Learned estimates of DFT results for known or invented materials.

When Ca₂Pd₃Al intermetallic (R-3m) is calculated with ML-DFT (r2SCAN), the Im ε_inter at ħω = 0.75 eV is 52.
When the yttrium cobalt platinum silicide Y₂CoPt₃Si₄ (P-4m2) is calculated with ML-DFT (r2SCAN), the Im ε_inter at ħω = 0.75 eV is 35.8.
We ran ML-DFT (r2SCAN) on the palladium gold telluride Pd₆AuTe (Fm-3m) and found that its Im ε_inter at ħω = 0.75 eV is 65.
We ran ML-DFT (r2SCAN) on the manganese titanium telluride Mn₂TiTe₄ (Cmmm) and found that its Im ε_inter at ħω = 0.75 eV is 9.0.